Ca₂AgAsSe (P6̄m2), (101̄1) slab, from the bulk band edges
functional: ML-r²SCAN+rVV10
electron affinity: 2.51 eV

ZnInGaGeAs₄ (Imma), (101) slab, from the bulk band edges
functional: ML-r²SCAN+rVV10
electron affinity: 4.50 eV

SrMgNi(AsO₄)₂ (P1̄), (010) slab, from the bulk band edges
functional: ML-HSE06 hybrid DFT
electron affinity: 2.96 eV

hafnium pyroarsenate (C2/c), (110) slab, from the bulk band edges
functional: ML-r2SCAN meta-GGA
electron affinity: 4.02 eV

Li2ZnSiTeSe3 (Cm), (010) surface, from the bulk band edges
functional: ML-HSE06 hybrid DFT
electron affinity: 3.54 eV

Ca₄TeSe₃ (Pmn2₁), (100) slab, from the bulk band edges
functional: ML-HSE06 hybrid DFT
electron affinity: 2.10 eV

IrSiSe (P21/c), (10-1) surface, from the bulk band edges
functional: ML-HSE06 hybrid DFT
electron affinity: 4.08 eV

SiMo₂O₈ (C2/c), (111̄) slab, from the bulk band edges
functional: ML-r2SCAN meta-GGA
electron affinity: 6.12 eV

MgCuF₄ (I4/mcm), (101) slab, from the bulk band edges
functional: ML-HSE06 hybrid DFT
electron affinity: 4.60 eV

CuLuO₂ (R3̄m), (011̄2) slab, from the bulk band edges
functional: ML-HSE06 hybrid DFT
electron affinity: 1.68 eV

zinc metaphosphate (C2/c), (110) slab, from the bulk band edges
functional: ML-r2SCAN meta-GGA
electron affinity: 2.90 eV

AgScTe₂ (R3̄m), (011̄8) slab, from the bulk band edges
functional: ML-HSE06 hybrid DFT
electron affinity: 4.26 eV

Mg₃CoS₄ (Pmn2₁), (010) slab, from the bulk band edges
functional: ML-HSE06 hybrid DFT
electron affinity: 3.28 eV

Rb₂Pt(CO₃)₂ (I4/mmm), (100) slab, from the bulk band edges
functional: ML-r2SCAN meta-GGA
electron affinity: 2.78 eV

Zn₄MnIn₂Te₈ (C2/m), (310) slab, from the bulk band edges
functional: ML-r²SCAN+rVV10
electron affinity: 4.12 eV

Ba₂Bi₂O₂S₃ (C2/m), (010) slab, from the bulk band edges
functional: ML-r²SCAN+rVV10
electron affinity: 3.02 eV